All results below come from a machine-learned surrogate that estimates what the named method would give; none is a calculation or measurement. Some random noise has been added.

Next is an overlayer of Cu(001) on Al-ended 211 MAX-type V2AlC(0001) with 0.50 ML of B at the buried interface (remark: not checked against measurements), where ML-r2SCAN puts the relaxed film-substrate work of separation at 2.6 J/m².
For the Sn(100)/BaO(001) (rock salt structure) boundary decorated with C at 1/2 monolayer coverage (remark: this method failed a lab check: a work of adhesion's change between two substrates), the separation energy per unit area (after relaxation, impurity kept on the side that minimizes the energy) at the ML-r2SCAN+rVV10 level of theory is 0.7 J/m2.
What does ML-r2SCAN give for the relaxed interfacial work of separation of the interface between Fe(110) and delafossite-type PtCoO2(11-20) containing N at a dose of 7.8e14 cm^-2 (remark: not checked against measurements)? 1.7 J/m2.
For an overlayer of Nb(110) on HfN(110) (rock salt structure) with P at 1/3 monolayer coverage at the buried interface (remark: this method has passed no lab check, and failed one on pairs that react), the relaxed work of separation (cost per unit area of detaching the film, with the impurity on the more favourable face) at the ML-r2SCAN+rVV10 level of theory is about 2.6 J/m2.
This section concerns Cu(111)/BaO-ended BaZrO3(001) (cubic perovskite structure) with 1.4e15 atoms/cm² of Si between film and substrate (remark: this method failed a lab check: a work of adhesion's change between two substrates), whose relaxed adhesion energy (work per area to split the interface, minimized over which surface keeps the impurity) in ML-r2SCAN+rVV10 is 1.2 J/m².
For the film-substrate work of separation (including relaxation, with the impurity remaining on the surface where it is more stable) of the Rh(111)/β-NaFeO2-type LiGaO2(010) interface after the addition of F at an areal density of 10.0 nm^-2 (remark: not checked against measurements), ML-r2SCAN yields 1.1 J/m2.
[ML-r2SCAN] The work of separation after relaxation for the Cr(110)/scheelite-type PbWO4(101) interface with 4.7 F atoms per square nanometre (remark: not checked against measurements) is about 0.20 J/m2.
The ML-r2SCAN+rVV10 data give the relaxed work of separation (impurity left on the energetically preferred surface) for Ru(0001) bonded to B-ended aluminium diboride-type HfB2(0001) with 11.8 O atoms per square nanometre in between (remark: this method has passed no lab check, and failed one on pairs that react) as 1.7 J/m2.
The relaxed work of adhesion for the V(110)/X1 oxyorthosilicate-type La2SiO5(-101) interface after the addition of Cl at 1/4 monolayer coverage (remark: not checked against measurements), according to ML-r2SCAN, is 0.4 J/m².
For a system consisting of the W(110)-on-rock salt-type TiN(110) interface carrying Mg at 0.45 monolayer coverage (remark: not checked against measurements), the ML-r2SCAN interfacial work of separation is about 2.41 J/m2.
Within ML-r2SCAN+rVV10, the relaxed adhesion energy (work per area to split the interface, minimized over which surface keeps the impurity) for Cu(111) in contact with Ga2O3(010) (β-gallia structure) across an interface containing 0.60 ML of O (remark: this method failed a lab check: a work of adhesion's change between two substrates) comes to about 1.3 J/m2.
Checked the ML-r2SCAN separation energy per unit area (after relaxation, impurity kept on the side that minimizes the energy) for the Ag(111)/rutile-type OsO2(101) interface with 12.3 atoms/nm² of Al (remark: not checked against measurements) and got about 1.9 J/m².
